Machine-learning estimates, not calculations

zinc-blende SiGe, (Sn_{Ge}–Vac_{Si}) defect complex, ordered alloy
functional: surrogate HSE
binding energy (positive if they attract) (Sn_Ge(0) + v_Si(0) → Sn_Ge–v_Si(0)): 0.78 eV

monoclinic hafnium dioxide, (As_{O}–Sn_{Hf}) defect complex
functional: surrogate HSE
binding energy (positive if they attract) (As_O(+3) + Sn_Hf(0) → As_O–Sn_Hf(+3)): 0.74 eV

rock-salt titanium monocarbide (Fm-3m), diffusion of C-site Na via C vacancies
functional: ML-r²SCAN
migration barrier: 4.74 eV

gallium(III) arsenide (GaAs), (As_{Ga}–Sc_{Ga}) defect complex
functional: ML-HSE
binding energy (positive if they attract) (between neutral defects): 0.12 eV

corundum (aluminium oxide), (Fe_{Al}–Vac_{Al}) defect complex
functional: ML-estimated HSE
remark: shallow levels aren't counted
transition level above valence band (0/-1): 1.28 eV

elemental silicon (Si), diffusion of interstitial Zr, doubly positive
functional: ML-r²SCAN
migration barrier: 1.95 eV

β-trisilicon tetranitride, (Lu_{Si}–Ta_{Si}) defect complex
functional: ML-HSE
binding energy (positive if they attract) (Fermi level at the conduction band's bottom): -0.63 eV

InGaZnO4 (P2/m), Be on In's site next to Li on Ga's site, an ordered alloy
functional: ML-predicted HSE
binding energy (positive if they attract) (between neutral defects): 0.87 eV